Machine-learning estimates, not calculations

Task: estimate the surrogate r2SCAN+rVV10 result for a BaSe3(100)/LaP(100) junction.
Answer: interfacial work of separation 1 J/m2

Task: estimate the surrogate r2SCAN+rVV10 result for an IrO2(100)/Nb5Ge3(110) junction.
Answer: interfacial work of separation 4.7 J/m2

Task: estimate the surrogate r2SCAN+rVV10 result for Pm-3m BaSnO3(100) on P42/mnm GeO2(100).
Answer: interfacial work of separation 1.1 J/m2

Q: What does surrogate r2SCAN+rVV10 give for a PtSi(011)/BaNiO3(10-10) junction (remark: this method failed a lab check: work of separation)?
A: The interfacial work of separation is 2.2 J/m2.

Task: estimate the surrogate r2SCAN+rVV10 result for a Pt(111)/Ti3InN(111) junction.
Answer: interfacial work of separation 5.5 J/m2

Task: estimate the surrogate r2SCAN+rVV10 result for La(111) deposited on LiCl(110) (remark: this method failed a lab check: a work of adhesion's change between two substrates).
Answer: interfacial work of separation 0.6 J/m2

Task: estimate the surrogate r2SCAN+rVV10 result for P63/mmc Ho(10-11) on P4/nmm LaOF(101) (remark: this method failed a lab check: work of separation).
Answer: interfacial work of separation 1.4 J/m2

Q: What does surrogate r2SCAN+rVV10 give for an Ir3Si(101)/TiH2(101) junction?
A: The interfacial work of separation is 3.8 J/m2.

Task: estimate the surrogate r2SCAN+rVV10 result for In(101) deposited on Sc2O3(110) (remark: this method failed a lab check: a work of adhesion's change between two substrates).
Answer: interfacial work of separation 0.8 J/m2

Q: What does surrogate r2SCAN+rVV10 give for a WSi2(110)/NdCd(100) junction?
A: The interfacial work of separation is 3.1 J/m2.

Q: What does surrogate r2SCAN+rVV10 give for a Nb3Si2(100)/ScPt3(111) junction?
A: The interfacial work of separation is 4 J/m2.

Q: What does surrogate r2SCAN+rVV10 give for a V3B4(001)/LuRh2(110) junction?
A: The interfacial work of separation is 4.7 J/m2.